Surrogate-model predictions

{"formula": "corundum (Al2O3)", "case": "vacant Al site adjacent to the Al monovacancy", "xc": "ML-predicted HSE06", "remark": "shallow levels aren't counted", "(+2/+1) level measured from the valence band maximum [eV]": 0.79}
{"formula": "bulk 2H-WS2", "case": "Si on S's site next to Sn on W's site", "xc": "ML-estimated HSE06", "remark": "shallow levels aren't counted", "transition level above valence band (-1/-2) [eV]": 0.78}
{"formula": "wurtzite ZnO", "sg": "P63mc", "case": "nearest-neighbor pair of lutetium substituting for zinc and iron in place of one zinc atom", "xc": "estimated HSE06", "remark": "shallow levels aren't counted", "ε(+2/+1) above the valence band maximum [eV]": 1.29}
{"formula": "bulk 2H-MoS2", "case": "F on S's site next to Se on S's site", "xc": "ML-estimated HSE06", "remark": "shallow levels aren't counted", "transition level above valence band (+1/0) [eV]": 0.54}
{"formula": "diamond cubic Si", "sg": "Fd-3m", "case": "Cu_i defect in the first coordination shell of the Mg_Si substitutional defect", "xc": "surrogate HSE06", "remark": "shallow levels aren't counted", "transition level above valence band (+1/0) [eV]": 0.21}
{"formula": "zircon, ZrSiO4", "case": "silver at a zirconium site paired with an extra, interstitial chlorine atom", "xc": "ML-HSE06", "remark": "shallow levels aren't counted", "-3/-4 level, VBM-referenced [eV]": 5.17}
{"formula": "HfO2", "sg": "Pca21", "case": "Ca_Hf-Na_Hf complex", "xc": "estimated HSE06", "remark": "shallow levels aren't counted", "transition level above valence band (-1/-3) [eV]": 1.54}
{"formula": "h-BN", "sg": "P63/mmc", "case": "1NN complex of a single Sb atom replacing B with the Mg_B substitutional defect", "xc": "ML-HSE06", "remark": "shallow levels aren't counted", "0/-1 thermodynamic level (from VBM) [eV]": 3.38}
{"formula": "Hf0.5Zr0.5O2 in hafnia's polar orthorhombic form, with Hf and Zr in alternate (001) planes", "case": "first-neighbour pair formed by a vacancy left by a missing Zr atom and substitutional W on the Hf site", "xc": "ML-HSE06", "remark": "shallow levels aren't counted", "ε(-4/-5) − E_V [eV]": 5.27}
{"formula": "4H-SiC", "case": "Ag on Si's site next to Ti on Si's site", "xc": "surrogate HSE06", "remark": "shallow levels aren't counted", "ε(+1/0) referenced to the valence band edge [eV]": 0.13}
{"formula": "rhombohedral LaAlO3", "case": "substitutional beryllium on the lanthanum sublattice next to gallium on the lanthanum site", "xc": "estimated HSE06", "remark": "shallow levels aren't counted", "-1/-3 charge-state transition energy above the VBM [eV]": 4.59}
{"formula": "bixbyite In2O3", "case": "Mo on In's site next to Na on In's site", "xc": "ML-estimated HSE06", "remark": "shallow levels aren't counted", "+2/+1 thermodynamic level (from VBM) [eV]": 0.15}
{"formula": "InGaZnO4", "sg": "P2/m", "case": "Be_Ga-Mn_Ga complex, an ordered alloy", "xc": "estimated HSE06", "remark": "shallow levels aren't counted", "transition level above valence band (+2/+1) [eV]": 0.05}
{"formula": "β-Ga2O3", "case": "carbon substituting for oxygen next to a V_Ga vacancy", "xc": "estimated HSE06", "remark": "shallow levels aren't counted", "(+4/+3) level measured from the valence band maximum [eV]": 1.6}
{"formula": "CuAu-I ordered InGaAs2", "case": "W_Ga-Li_i complex, an ordered alloy", "xc": "ML-estimated HSE06", "remark": "shallow levels aren't counted", "position of the +2/0 level above the VBM [eV]": 0.58}
{"formula": "monoclinic ZrO2", "case": "complex of a vacancy on the O site and an extra, interstitial Co atom", "xc": "estimated HSE06", "remark": "shallow levels aren't counted", "+5/+4 thermodynamic level (from VBM) [eV]": 0.9}
{"formula": "zinc-blende InP", "case": "I substituting for P next to Sn at an In site", "xc": "ML-predicted HSE06", "remark": "shallow levels aren't counted", "energy of the +3/+1 transition above the valence band top [eV]": 0.7}
{"formula": "beta-Si3N4", "sg": "P63/m", "case": "C_N-Te_N complex", "xc": "estimated HSE06", "remark": "shallow levels aren't counted", "energy of the 0/-2 transition above the valence band top [eV]": 5.12}
{"formula": "cubic diamond (C)", "case": "Be on C's site next to I on C's site", "xc": "ML-predicted HSE06", "remark": "shallow levels aren't counted", "transition level above valence band (+1/0) [eV]": 2.8}
{"formula": "α-quartz SiO2", "sg": "P3221", "case": "one Zr atom in place of a host Si atom with one Be atom in place of a host Si atom as its nearest neighbour", "xc": "ML-estimated HSE06", "remark": "shallow levels aren't counted", "transition level above valence band (0/-1) [eV]": 2.66}
{"formula": "2H-AlN", "case": "Fe at an Al site paired with a vacancy on the Al site", "xc": "ML-HSE06", "remark": "shallow levels aren't counted", "-3/-4 charge-state transition energy above the VBM [eV]": 5.04}
{"formula": "gallium phosphide", "case": "pair made of N at the P position and vanadium at an interstitial site", "xc": "estimated DFT-HSE06", "remark": "shallow levels aren't counted", "trap level Et − Ev (0/1+) [eV]": 1.57}
{"formula": "rutile GeO2", "sg": "P42/mnm", "case": "O on the Ge sublattice in the first coordination shell of Se on the O sublattice", "xc": "ML-HSE06", "remark": "shallow levels aren't counted", "thermodynamic +2/+1 level above the valence band [eV]": 1.18}
{"formula": "wurtzite GaN", "sg": "P63mc", "case": "extra, interstitial Ga atom beside interstitial Cr", "xc": "surrogate HSE06", "remark": "shallow levels aren't counted", "ε(+2/+1) referenced to the valence band edge [eV]": 2.05}
{"formula": "MgO", "sg": "Fm-3m", "case": "Al on Mg's site next to interstitial N", "xc": "ML-HSE06", "remark": "shallow levels aren't counted", "transition level for +3/+2 relative to the VBM [eV]": 0.68}
{"formula": "bixbyite Sc2O3", "case": "F_O-Ga_Sc pair", "xc": "ML-HSE06", "remark": "shallow levels aren't counted", "transition level above valence band (+1/-1) [eV]": 4.83}
{"formula": "tetragonal SrTiO3", "case": "K substituting for Ti paired with Mo substituting for Ti", "xc": "estimated HSE06", "remark": "shallow levels aren't counted", "(+3/+1) level measured from the valence band maximum [eV]": 0.77}